Machine-learning estimates, not calculations

{"compound": "Pm-3m CuAu3(110) on I-42m Cu2WS4(001)", "method": "ML-estimated r2SCAN+rVV10", "remark": "this method failed a lab check: work of separation", "work of separation [J/m2]": 0.93}
{"compound": "Ru(101̄0) (P6₃/mmc)/RuAl(100) (Pm3̄m) interface", "method": "ML-estimated r2SCAN+rVV10", "work of separation [J/m2]": 5.46}
{"compound": "Ti₅Si₃(101̄1) (P6₃/mcm)/AgInSe₂(101) (I4̄2d) interface", "method": "ML-estimated r2SCAN+rVV10", "remark": "this method failed a lab check: work of separation", "work of separation [J/m2]": 2.55}
{"compound": "Mn₂Au(001) (I4/mmm)/PdSi(111) (Pnma) interface", "method": "ML-estimated r2SCAN+rVV10", "work of separation [J/m2]": 3.22}
{"compound": "Pm-3m TbZn(100) on Pnma Ni2Si(101)", "method": "ML-estimated r2SCAN+rVV10", "work of separation [J/m2]": 3.71}
{"compound": "MgB₂(101̄1) (P6/mmm)/HfMo₂(110) (Fd3̄m) interface", "method": "ML-estimated r2SCAN+rVV10", "work of separation [J/m2]": 4.01}
{"compound": "Cu₃Sn(100) (Pmmn)/InBO₃(101̄1) (R3̄c) interface", "method": "ML-estimated r2SCAN+rVV10", "remark": "this method failed a lab check: work of separation", "work of separation [J/m2]": 0.97}
{"compound": "Tc(101̄0) (P6₃/mmc)/CaCd₂As₂(101̄1) (P3̄m1) interface", "method": "ML-estimated r2SCAN+rVV10", "remark": "this method failed a lab check: work of separation", "work of separation [J/m2]": 1.93}
{"compound": "TiAlN₂(110) (P4/mmm) [rock salt (100)]/ZrSi₂(010) (Cmcm) interface", "method": "ML-estimated r2SCAN+rVV10", "work of separation [J/m2]": 1.95}
{"compound": "Ta₄AlC₃(0001) (P6₃/mmc)/ScPt(110) (Pm3̄m) interface", "method": "ML-estimated r2SCAN+rVV10", "work of separation [J/m2]": 3.68}
{"compound": "MgAg(100) (Pm3̄m)/ScPt₃(100) (Pm3̄m) interface", "method": "ML-estimated r2SCAN+rVV10", "work of separation [J/m2]": 3.58}
{"compound": "interface between Al₃Sc(111) and SrMoO₄(001)", "method": "ML-estimated r2SCAN+rVV10", "remark": "this method failed a lab check: a work of adhesion's change between two substrates", "work of separation [J/m2]": 0.9}